Learned estimates of DFT results for real and hypothetical materials (not calculations)

With ML-r2SCAN, we obtain for Zr3Sr on amorphous Al2O3 (remark: a learned potential made the glass; this method failed a lab check) an effective work function of 3.26 eV.

With ML-HSE06 + spin-orbit coupling, we obtain for the GaAsSb (Sb content 6.25%)/Si₀.₅Ge₀.₃₇₅Sn₀.₁₂₅ interface (substrate: Si₀.₂₅Ge₀.₇₅(001)) (remark: this method failed a lab check) a hole barrier from the first layer into the second of -0.22 eV.

With ML-r2SCAN, we obtain for monoclinic Sr₂SmCaN₃ in P2₁ (remark: 4f levels left out) an estimated band gap of 1.26 eV.

Calculations on a Mg(0001)/LiGaO₂(100) (β-NaFeO2 type) stack with ML-r²SCAN+rVV10 (remark: this method failed a lab check) yield a work of separation of 1.84 J/m².

Calculations on rhombohedral RbHoSe₂(0001) grown on orthorhombic Si₂CN₄(100) with ML-r²SCAN+rVV10 (remark: this method failed a lab check) yield a work of separation of 0.22 J/m².

With an ML model of a dielectric-dependent hybrid + spin-orbit coupling, we obtain for the BaSn₀.₅Ge₀.₅O₃/CaGeO₃ interface (substrate: PbHfO₃(001)) (remark: this method failed a lab check) an electron barrier from the first layer into the second of 1.15 eV.

Calculations on the La₀.₅Bi₀.₅Al₀.₅Lu₀.₅O₃/SrHf₀.₅Ti₀.₅O₃ interface (substrate: SrTiO₃(001)) with an ML model of a dielectric-dependent hybrid + spin-orbit coupling (remark: this method failed a lab check) yield a hole barrier from the first layer into the second of 1.02 eV.

With ML-r²SCAN+rVV10, we obtain for triclinic Al₅BiAs₂P₂ in P1 an estimated band gap of 1.38 eV.

Calculations on NiSi₂(111)/1L-antimonene with ML-r²SCAN+rVV10 with HSE06 band edges (remark: this method failed a lab check) yield an electron barrier of 0.89 eV.

Calculations on orthorhombic C₅H₅BF₄BiNO in Pbcm with ML-r²SCAN+rVV10 yield a hole mass of 1.52 m_e.

With ML-r²SCAN with HSE06 band edges, we obtain for Ti2Ga3 on AlGaN2(0001) (remark: this method failed a lab check) an electron barrier of 1.22 eV.

Calculations on a (11-20)-oriented rhombohedral Pb₂PoSe surface in R-3m with ML-r²SCAN+rVV10 yield a surface energy of 0.42 J/m².

With ML-r²SCAN+rVV10, we obtain for monoclinic Bi₂O₂(SnO₃) in C2 (remark: without LO-TO splitting) a top optical phonon of 713 cm⁻¹.

With ML-r²SCAN+rVV10 with HSE06 band edges, we obtain for P4/nmm BiOCl(001) on Pnma BiCuS2(001) a valence offset (film less substrate) of -2.17 eV.

Calculations on orthorhombic NaCo₂F₅ in Cmcm with ML-r2SCAN yield a bulk modulus of 74 GPa.

With ML-r2SCAN, we obtain for monoclinic Sc₆Ge₂BiTe₃ in C2/m a plasma frequency of 2.78 eV.

With ML-r2SCAN, we obtain for amorphous SiO2/HfO2 with an oxide layer of 75% V and 25% Nb (remark: a learned potential made the glass; this method failed a lab check; the HfO2 is largely crystalline) a threshold shift of -0.245 V.

Calculations on a (110)-oriented orthorhombic Y₆BiSe₄ surface in Cmcm with ML-r2SCAN yield a work function of 3.05 eV.

Calculations on the InAlAs (In content 25%)/AlAs interface (substrate: GaAs₀.₁₈₇₅P₀.₈₁₂₅(001)) with ML-HSE06 + spin-orbit coupling (remark: this method failed a lab check) yield a hole barrier from the first layer into the second of 0.27 eV.

Calculations on CuAl on 4H-SiC(000-1) with ML-r2SCAN yield an interface energy of 1.97 J/m².

Calculations on monoclinic Mn₂Cl₃ in P2/c (at 300 K) with ML-r²SCAN+rVV10 yield an isotopically pure lattice thermal conductivity of 1.90 W/(m K).

Calculations on LaGa3Sb2 in C2/m with ML-r2SCAN yield a bulk modulus of 53 GPa.

Calculations on Ba2U2O7 in Fd-3m with ML-r²SCAN+U yield a mean electron mass of 3.5 electron masses.

Calculations on monoclinic Y₇Sb₈O₂₄ in Cm with ML-r2SCAN yield a bulk modulus of 102 GPa.

With ML-r²SCAN+rVV10 with HSE06 band edges, we obtain for Pt₃Sn(111)/1L-antimonene (remark: this method failed a lab check) an electron barrier of 0.82 eV.

Calculations on KNiIO6 in P312 with ML-r2SCAN yield an electronic permittivity of 4.39.

Calculations on SiO₂/HfO₂ (amorphous, oxide dipole layer with Sn/Cs = 75/25) with ML-r2SCAN (remark: a learned potential made the glass; this method failed a lab check; the HfO2 is largely crystalline) yield a threshold shift of -0.562 V.

With ML-HSE06 + spin-orbit coupling, we obtain for Al0.75Ga0.25As/AlAs0.5625Sb0.4375 on InP(001) (remark: this method failed a lab check) an electron barrier from the first layer into the second of 0.16 eV.

Calculations on monoclinic Sr₅Ni₈Ge₄As₃P in C2/m with ML-r2SCAN yield an estimated band gap of 0.00 eV.

With ML-r²SCAN+U, we obtain for Ca4Ti7MnO19 in P3m1 a mean electron mass of 3.2 electron masses.

With ML-r2SCAN, we obtain for ZrTi2TaN4 in P2/m a plasma frequency of 7.66 eV.

With ML-r²SCAN with hybrid band edges, we obtain for amorphous SrHfO3 on GaN (remark: a learned potential made the glass; this method failed a lab check) an electron barrier of 1.81 eV.